Estimated by a model fitted to DFT

Formula  Theory  Remark  Result
R-3m Sr2NI(0001) on P63mc PbI2(0001) [4H polytype]  surrogate r2SCAN+rVV10  -  separation work 0.14 J/m2
Cs2S(100) with a Nb3Te4(10-10) overlayer  surrogate r2SCAN+rVV10  this method failed a lab check: work of separation  separation work 1.07 J/m2
Fddd Sc2S3(001) on Pna21 LiB3O5(100)  surrogate r2SCAN+rVV10  -  separation work 1.02 J/m2
Fe(110) with a NbB2(11-20) overlayer  surrogate r2SCAN+rVV10  -  separation work 4.39 J/m2
Na2HgO2(001) with a Rb2PtS2(013) overlayer  surrogate r2SCAN+rVV10  -  separation work 0.44 J/m2
Co2AlSi2(0001) with a Rh(110) overlayer  surrogate r2SCAN+rVV10  -  separation work 4.85 J/m2
ZrGe2(010) with an YGe3(010) overlayer  surrogate r2SCAN+rVV10  -  separation work 3.68 J/m2
Au(111) with a ScNi2(110) overlayer  surrogate r2SCAN+rVV10  -  separation work 3.4 J/m2
P63/mmc Ti(10-11) on Pbcn W2C(101)  surrogate r2SCAN+rVV10  -  separation work 5.62 J/m2
RbAlF4(001) with a tetragonal HfO2(001) overlayer  surrogate r2SCAN+rVV10  -  separation work 0.17 J/m2
AgYTe2(101) with a SrMg2Sb2(10-11) overlayer  surrogate r2SCAN+rVV10  -  separation work 0.5 J/m2
interface between Sn(100) and W2B(101)  surrogate r2SCAN+rVV10  this method has passed no lab check, and failed one on pairs that react  ideal work of separation (W_sep) 2.92 J/m2
Y(0001) on Ti2N(101) (anti-rutile structure)  surrogate r2SCAN+rVV10  this method has passed no lab check, and failed one on pairs that react  ideal work of separation (W_sep) 2.63 J/m2
ZrS2(0001) with a TaB2(10-12) overlayer  surrogate r2SCAN+rVV10  this method failed a lab check: work of separation  separation work 1.32 J/m2
RuAl(111) with a Cu2SnTe3(010) overlayer  surrogate r2SCAN+rVV10  -  separation work 2.71 J/m2
CuInSe2(110) with a ScNi2(110) overlayer  surrogate r2SCAN+rVV10  this method failed a lab check: work of separation  separation work 2.51 J/m2
VTc(110) with a Nb3S4(10-10) overlayer  surrogate r2SCAN+rVV10  -  separation work 2.43 J/m2
V6C5(0001) with a PtSe2(0001) overlayer  surrogate r2SCAN+rVV10  -  separation work 1.26 J/m2
InSb(100) with a cubic NbN(100) overlayer  surrogate r2SCAN+rVV10  this method failed a lab check: work of separation  separation work 0.92 J/m2
P42/mnm CrO2(101) on Fm-3m Pt(100)  surrogate r2SCAN+rVV10  -  separation work 2.02 J/m2
β-W(111) with a Mo2C(101) overlayer  surrogate r2SCAN+rVV10  -  separation work 6.05 J/m2
Er(10-10) with a MnPt(110) overlayer  surrogate r2SCAN+rVV10  -  separation work 3.48 J/m2
interface between Zr(0001) and PbWO4(001)  surrogate r2SCAN+rVV10  this method failed a lab check: a work of adhesion's change between two substrates  ideal work of separation (W_sep) 2.49 J/m2
interface between TiAl(101) and Si-terminated Mo5Si3(110)  surrogate r2SCAN+rVV10  this method has passed no lab check, and failed one on pairs that react  ideal work of separation (W_sep) 3.41 J/m2
Sr2Ge(001) with a Co2B(101) overlayer  surrogate r2SCAN+rVV10  this method failed a lab check: work of separation  separation work 2.09 J/m2
Sc(0001) on SiC(110) (zinc blende structure)  surrogate r2SCAN+rVV10  this method failed its lab check  ideal work of separation (W_sep) 4.06 J/m2
Bi2O2Se(101) with a Co2AlSi2(0001) overlayer  surrogate r2SCAN+rVV10  this method failed a lab check: work of separation  separation work 1.08 J/m2
P63/m Nb3Se4(10-10) on Pnma NiSi(001)  surrogate r2SCAN+rVV10  -  separation work 1.9 J/m2
B(01-12) with a Ni3Se2(01-12) overlayer  surrogate r2SCAN+rVV10  this method failed a lab check: work of separation  separation work 2.13 J/m2
Fm-3m LaMg3(111) on I4/mmm MoSi2(110)  surrogate r2SCAN+rVV10  -  separation work 2.42 J/m2
InTe(100) with a Mo2N(001) overlayer  surrogate r2SCAN+rVV10  -  separation work 1.99 J/m2
PtAs2(110) with a CuAu(001) overlayer  surrogate r2SCAN+rVV10  this method failed a lab check: work of separation  separation work 2.67 J/m2